Surrogate-model predictions (not simulated directly):

1. Ba8Ca3La9Pd16 (P21/c): ML-DFT-r2SCAN mean sound speed 1.71 km/s
2. CuGaScTi (F4̄3m): ML-DFT-r2SCAN mean sound speed 3.38 km/s
3. C₂NiO₈Sr (R3̄): ML-r2SCAN+U mean sound speed 3.61 km/s
4. AuCoNiPd₃Zr₃ (I4/mmm): ML-DFT-r2SCAN mean sound speed 2.74 km/s
5. Cu₂O₃Si (Cc): ML-r2SCAN+rVV10 mean sound speed 2.43 km/s
6. Au₃Ba₈Ni (P1̄): ML-DFT-r2SCAN mean sound speed 1.24 km/s
7. Sr2Rh4AuAs3 (P-4m2): ML-DFT-r2SCAN mean sound speed 2.32 km/s
8. CaSnAl4 (P6/mmm): ML-DFT-r2SCAN mean sound speed 3.18 km/s
9. Sc2Mg3Si (P4/mmm): ML-DFT-r2SCAN mean sound speed 4.17 km/s
10. Ac₂CoNi₈Sb (P3̄m1): ML-DFT-r2SCAN mean sound speed 2.40 km/s
11. CeNi2As2 (I4/mmm): ML-DFT-r2SCAN mean sound speed 2.76 km/s
12. Y5W2O12 (Pmn21): ML-r2SCAN+U mean sound speed 3.68 km/s
13. Ti6CrSi (Pm-3): ML-DFT-r2SCAN mean sound speed 3.73 km/s
14. C₉H₉AlN₆O₃ (P6₃/m): ML-r2SCAN+rVV10 mean sound speed 2.23 km/s
15. Ba2Pt6SnSb (Cmc21): ML-DFT-r2SCAN mean sound speed 1.79 km/s
16. BaAl2Se4 (P21/m): ML-DFT-r2SCAN mean sound speed 2.32 km/s
17. Mg₂Se₂ (P6₃/mmc): ML-r2SCAN+rVV10 mean sound speed 3.41 km/s
18. BaO₆SrV₂ (P4/mmm): ML-DFT-r2SCAN mean sound speed 4.83 km/s
19. Ge₂HfY (Amm2): ML-DFT-r2SCAN mean sound speed 3.09 km/s
20. Al₄Fe₂Sc₂TaV (P4/mmm): ML-DFT-r2SCAN mean sound speed 3.80 km/s
21. Al₂Co₂Ir₂TaV (P4̄m2): ML-DFT-r2SCAN mean sound speed 3.27 km/s
22. In₂O₇Ru₃ (Pm3̄): ML-DFT-r2SCAN mean sound speed 3.50 km/s
23. Ti2LaGaC2 (P63/mmc): ML-DFT-r2SCAN mean sound speed 4.16 km/s
24. Fe₂Mn₃MoO₂₄P₆ (P1): ML-r2SCAN+U mean sound speed 3.69 km/s
25. AsBCa₂O₇Sc (P2₁/c): ML-DFT-r2SCAN mean sound speed 4.58 km/s
26. LaPtSb (F4̄3m): ML-DFT-r2SCAN mean sound speed 2.15 km/s
27. Mg₃Pt₂Zr₂ (R3̄m): ML-DFT-r2SCAN mean sound speed 2.45 km/s
28. calcium titanium oxide (I4₁/a): ML-DFT-r2SCAN mean sound speed 4.65 km/s
29. SnTa2O6 (R3): ML-DFT-r2SCAN mean sound speed 2.93 km/s
30. PSb₃Sn₄ (I4/mmm): ML-r2SCAN+rVV10 mean sound speed 2.46 km/s
31. Sc₂Zn₆Zr (P6/mmm): ML-DFT-r2SCAN mean sound speed 3.57 km/s
32. CaCu₄In (Imm2): ML-DFT-r2SCAN mean sound speed 2.48 km/s